Neural-network predictions (not calculations):

ML-r²SCAN predicts that AgGe$_2$Mo$_{21}$O$_{48}$ (P1, triclinic) has a G-modulus of 60 GPa. ML-r²SCAN gives Be$_2$Si$_8$C$_9$ (P-4m2, tetragonal) a G-modulus of 204 GPa. ML-r²SCAN+U gives MnCrGeF$_6$ (Cc, monoclinic) a G-modulus of 10.4 GPa. ML-r²SCAN gives Y$_2$Sc$_2$BiSb (I4mm, tetragonal) a G-modulus of 40.0 GPa. ML-r²SCAN gives CaY$_2$InN (P3, trigonal) a G-modulus of 50 GPa. ML-r²SCAN gives Pt$_3$Sn$_4$ (C2/m, monoclinic) a G-modulus of 40.4 GPa. ML-r²SCAN predicts that Ga$_3$Re$_4$BiO$_{16}$ (Cmmm, orthorhombic) has a G-modulus of 110 GPa. ML-r²SCAN+U gives MoSb$_2$O$_6$ (Fmm2, orthorhombic) a G-modulus of 31.1 GPa. ML-r²SCAN gives VMn$_{47}$Sn$_{16}$ (Cm, monoclinic) a G-modulus of 40.6 GPa. ML-r²SCAN gives Pt3Au (Cmmm) a G-modulus of 50 GPa. ML-r²SCAN gives ScTa$_2$N$_2$ (R-3m, rhombohedral) a G-modulus of 141 GPa. ML-r²SCAN+U predicts that MnTi4(PO4)6 (R-3) has a G-modulus of 60 GPa.